Surrogate-model predictions

* Hf2Si (211) on FePt (001): ML-estimated r2SCAN+rVV10 work of separation 4.91 J m⁻²
* NiSi (001) on NbAs2 (20-1): ML-estimated r2SCAN+rVV10 work of separation 2.18 J m⁻²